Estimates, from a fitted model

For each compound: ML-estimated Debye temperature [K]; ML-estimated polycrystalline bulk modulus [GPa]; ML-estimated thermal conductivity [W/(m K)]; ML-estimated formation enthalpy [eV/atom]; ML-estimated linear thermal expansion coefficient [10⁻⁶/K]
Lu-Al-Ni compound LuAl2Ni5: 385, 149, 27.4, -0.57, 12.2
Fe2.64GeS0.02Te1.98: 219, 43.3, 5.4, -0.16, 15.0
Au-Sn compound Au5Sn2: 142, 109, 33.7, -0.10, 20.4
RbBH6N2: 283, 15.6, 1.31, -0.45, 29.5
Lu0.86Sc0.14MnSi (Pnma): 352, 112, 3.24, -0.63, 12.2
Ca-Ir compound CaIr6: 341, 254, 45.9, -0.16, 7.2
Zr8C7: 691, 218, 38.1, -1.07, 6.8
NdRu2B2C: 418, 200, 18.8, -0.49, 7.6